# Estimates from a network trained on simulations for materials that may not exist (not first-principles results)

| Formula | Method | Remark | Reversible work per unit area to separate the interface into two free surfaces [J m-2] |
|---|---|---|---|
| Mo(110)/SnO2(101) | ML-r2SCAN+rVV10 | this method failed a lab check | 3.6 |
| V(110)/MoB2(01−12) | ML-r2SCAN+rVV10 | this method failed a lab check | 5.0 |
| Be(0001)/TiSi(001) | ML-r2SCAN+rVV10 | this method failed a lab check | 2.7 |
| CuAu(101) on Pd2Si(10−11) (Fe2P structure) | ML-r2SCAN+rVV10 | this method failed a lab check | 2.4 |
| AgMg(110) on LiGaO2(010) (β-NaFeO2 structure) | ML-r2SCAN+rVV10 | this method failed a lab check | 1.5 |
| RuAl(110) on LiTaO3(10−10) (lithium niobate structure) | ML-r2SCAN+rVV10 | this method failed a lab check | 1.3 |
| Zn(0001)/TaC(110) | ML-r2SCAN+rVV10 | this method failed a lab check | 2.8 |
| Zr(0001)/NbSi2(0001) | ML-r2SCAN+rVV10 | this method failed a lab check | 4.3 |
| Os(0001)/Ti2N(101) | ML-r2SCAN+rVV10 | this method failed a lab check | 4.0 |
| V(110) on MoO2(−101) (tugarinovite structure) | ML-r2SCAN+rVV10 | this method failed a lab check | 4.1 |
| Pb(001)/MoO2(100) | ML-r2SCAN+rVV10 | this method failed a lab check | 0.7 |
| Ta(110)/LiNbO3(11−20) | ML-r2SCAN+rVV10 | this method failed a lab check | 2.7 |